// Cs2AgSb: ML-estimated Debye temperature is 112 K

// Cs6P4Pb3S16: ML-estimated E_g is 2.84 eV

// Li0.05Na1.95HgSi2Se6: ML-estimated E_g is 2.07 eV

// monoclinic Cu1.88Mn0.74Al0.0152Fe0.3648BO5 (P21/c, monoclinic): ML-estimated thermal conductivity is 3.60 W m⁻¹ K⁻¹

// BaZnSiTe4: ML-estimated E_g is 1.46 eV

// Fe0.6Os0.4: ML-estimated bulk modulus is 205 GPa

// ordered Cs0.5K1.5LaCl5: ML-estimated melting temperature is 924 kelvin

// RbGa6Se11: ML-estimated volume per atom V₀ is 26 Å^3

// Zr2CuSi3: ML-estimated lattice thermal conductivity is 6.2 W/(m K)

// Ga2Mn3S2: ML-estimated Debye temperature is 292 K

// orthorhombic Cl5Br [Cmc21, orthorhombic]: ML-estimated enthalpy of formation is -0.19 eV/atom

// rhombohedral Mo2CoNiO6 [R-3, rhombohedral]: ML-estimated c-axis length is 15.2 Å

// BaTaO3: ML-estimated electrical resistivity is 10.1 μΩ cm

// AgCo3O8: ML-estimated Vickers hardness is 6.4 GPa

// LiInNb2O7: ML-estimated E_g is 3.94 eV

// Ca3CoS6Tm: ML-estimated highest phonon frequency is 369 cm⁻¹